Rough figures, taken from calculations and perturbed at random

Compound & Space group & Case & Method & Result \\
\hline
w-AlN & - & nearest-neighbor pair of a Sc_Al substitution and Sc substituting for Al & approximate HSE06 & transition level above valence band (0/-1) 5.48 eV \\
monoclinic HfO2 & P21/c & complex of Ta substituting for Hf and a H interstitial & approximate HSE06 & -1/-2 charge-state transition energy above the VBM 5.91 eV \\